## TiN(001)/VN(110) (rock salt structure) interface
ML-r2SCAN+rVV10 results
remark: this method failed a lab check
work of adhesion W<sub>ad</sub> (at most 2γ_metal): 2.6 J/m2

## Nb6AlV3NiO22 (space group P21/c)
ML-r2SCAN+U results
magnetic moment per atom: 0.00 μB per atom

## trigonal Pd<sub>9</sub>Rh<sub>6</sub>Sb<sub>5</sub>Ti<sub>20</sub> (space group No. 143)
ML-DFT (r2SCAN) results
interband imaginary permittivity ε″ at 2 eV: 21

## tetragonal Au<sub>2</sub>Ir<sub>2</sub>Ti<sub>3</sub> (space group No. 139)
ML-DFT (r2SCAN) results
σ<sub>abs</sub>/V for a small spherical nanoparticle in water at λ = 400–700 nm: 10 μm²/μm³